Neural-network predictions for real and hypothetical materials (not first-principles results):

LaMg4 (space group Immm) was studied in ML-DFT-r2SCAN, where its ħω of the lowest plasmon equals 10.7 eV.
Within ML-r²SCAN+SOC, Cs4Rb2Ba3As2P4O21 (space group P21/c) is found to have a valence-band spin splitting of 0.00 meV.
Mg2PdCu3 (space group Fmmm) was studied in ML-DFT-r2SCAN, where its R at λ = 650 nm equals 75.8 %.
Within ML-DFT-r2SCAN, HfTi3N4 (space group R-3m) is found to have a solar absorptivity of the opaque material of 20.6 %.
Within ML-DFT-r2SCAN, CsZn2(BiO3)Cl2 (space group R32) (at 300 K) is found to have a phonon thermal conductivity for a grain size of 100 nm of 0.79 W m-1 K-1.
YV2O5 (space group Pbam) was studied in ML-r²SCAN+U, where its predicted derivative of the smallest direct gap with respect to ln V equals 1.42 eV.
Within ML-r²SCAN+rVV10 shifted to the HSE06 gap, C7H11PbN5O7 (space group P-1) is found to have a νd of 25.0.
BeIn2Te4 (space group I-42m) was studied in ML-r²SCAN+rVV10, where its predicted minimum direct band gap equals 1.21 eV.
K4BaSr3Sb4 (space group Ia-3) was studied in ML-r²SCAN+SOC, where its coefficient α of the linear-in-k spin splitting in the conduction band equals 0.0000 eV Å.
A neutral Zr vacancy in Ba8RhZr5 (space group I-4) (Zr-rich) was studied in ML-DFT-r2SCAN, where its net magnetic moment change Δμ equals 0.29 Bohr magnetons.
Within ML-r²SCAN+rVV10, Pb3SbTe2 (space group I4/mmm) is found to have a total density of states (TDOS) at EF of 0.386 per eV per atom.
Within ML-r²SCAN+SOC, Rb3Bi2Br9 (space group P21/c) is found to have a r2SCAN gap with SOC of 2.19 eV.
BaCa2Fe2In2 (space group Fmm2) was studied in ML-DFT-r2SCAN, where its absorption cross section per unit volume of a small sphere in water from 700 to 1350 nm equals 6.56 μm²/μm³.
Within ML-DFT-r2SCAN, Pd2TaGa (space group Cmcm) is found to have an imaginary part of the dielectric constant due to interband transitions at 5 eV of 9.9.
Within ML-r²SCAN+SOC, CaAu2SiSe4 (space group I222) is found to have a valence-band spin splitting of 29.45 meV.
Mg3Zr3Al2Sb2P2 (space group P-3m1) was studied in ML-DFT-r2SCAN, where its maximum plasma frequency equals 3.31 eV.